Neural-network predictions for possibly hypothetical materials (not calculations)

At the ML-r2SCAN+rVV10 with HSE06 band edges level, TmIn3 (111) deposited on rhombohedral Ga2O3 (01-12) (remark: this method failed a lab check; 4f levels left out) shows an electron barrier of 0.58 eV.
According to ML-r²SCAN, NbKO2F2 (P21/c) has a static permittivity of 15.6.
At the ML-r2SCAN+rVV10 with HSE06 band edges level, Re(0001) on Nb2O5(100) (B-type pentoxide structure) shows an electron barrier of 0.67 eV.
At the ML-r²SCAN level, In2CoY8 (C2/m) shows a predicted band gap of 0.00 eV.
At the ML-r²SCAN level, GaFe2Te (P-62m) shows a predicted band gap of 0.00 eV.
At the ML-r2SCAN+D3 level, amorphous Ga0.64Ge0.18Si0.06Se0.12 (remark: a learned potential made the glass) shows a formation energy of -0.33 eV/atom.
At the ML-HSE06 with spin–orbit coupling level, In0.1875Al0.4375Ga0.375N/In0.3125Al0.4375Ga0.25N on a (0001) AlN substrate (remark: this method failed a lab check) shows a hole barrier from the first layer into the second of -0.20 eV.
At the ML-r2SCAN+rVV10 level, amorphous Ti0.14In0.1As0.2Se0.56 (remark: a learned potential made the glass) shows a Young's modulus of 27.3 GPa.
At the ML-PBEsol with spin–orbit coupling level, PdMg2 (I4/mcm) shows a phonon-limited resistivity at 300 K of 8.4 μΩ cm.
According to ML-r²SCAN, W2O5 (C2/c) has a mean electron mass of 1.01 m_e.
At the ML-r2SCAN+rVV10 level, Ca4As2S (I-42d) shows a mean electron mass of 1.22 m_e.
At the ML-r2SCAN+rVV10 level, a (01-12)-oriented surface of Rh2O3 (R-3c) shows an ionization energy of 5.14 eV.
According to ML-r²SCAN, YPdF5 (P-1) (remark: without LO-TO splitting) has a top optical phonon of 577 cm-1.
At the ML-r²SCAN level, TiV4Al8 (Pna21) shows a predicted band gap of 0.00 eV.
At the ML-r²SCAN level, Y2O6S (I-42m) shows an energy of formation of -2.91 eV/atom.
According to ML-r²SCAN, perovskite MoNaO3 has a bulk modulus of 208 GPa.